Rough figures, taken from calculations and perturbed at random.

With the approximate HSE06+SOC functional, the Φ<sub>Bn</sub> shift for substitutional Se on Si site 4 (2 Ti and 3 Si neighbors) in layer 2 of the a-Ti<sub>0.50</sub>Si<sub>0.50</sub>/Si interface (sample 23) works out to -0.25 eV.
Our approximate r2SCAN (VASP, relaxed, k points: 4, spin orbit: False) estimate of the Φ<sub>Bn</sub> shift for sample 2 of the contact of amorphous Ti<sub>0.50</sub>(Si,Ge)0.50 on Si<sub>0.5</sub>Ge<sub>0.5</sub> with Ge replaced by Sb at plane 5, site 3 (2 Ge and 2 Si neighbours) is about -0.70 eV.
The approximate r2SCAN (VASP, unrelaxed, k points: 2) result for the Φ<sub>Bn</sub> shift of B for Ge in plane 5 (site 3, with 1 Ge and 3 Si as neighbours) at a contact of amorphous Ti0.50(Si,Ge)0.50 on Si0.5Ge0.5, sample 4 is about 0.70 eV.
For the Φ<sub>Bn</sub> shift for sample 3 of the junction between amorphous Pt<sub>0.50</sub>Si<sub>0.50</sub> and the underlying Si with one P atom in an interstice of the film (site 3, coordination shell of 5 Pt and 3 Si), the approximate r2SCAN (VASP, unrelaxed) value is about -0.03 eV.
If you need the Φ<sub>Bn</sub> shift for the Si<sub>0.5</sub>Ge<sub>0.5</sub>/amorphous Ti<sub>0.62</sub>(Si,Ge)0.38 interface (sample 1) with C in place of Si at site 2 of layer 4 (neighboring atoms: 2 Ge and 2 Si), approximate HSE06+SOC (Ansatz) gives about 0.08 eV.
[approximate HSE06 (VASP, unrelaxed, k points: 2)] The Φ<sub>Bn</sub> shift for P for Si in the film (site 13, with 6 Ti and 1 Si as neighbours) at a contact of amorphous Ti0.50Si0.50 on Si, sample 8 is about 0.07 eV.
For Se for Si in plane 5 (site 2, with 1 Ge and 3 Si as neighbours) at a contact of amorphous Ti0.50(Si,Ge)0.50 on Si0.5Ge0.5, sample 13, the approximate HSE06+SOC Φ<sub>Bn</sub> shift is -0.65 eV.
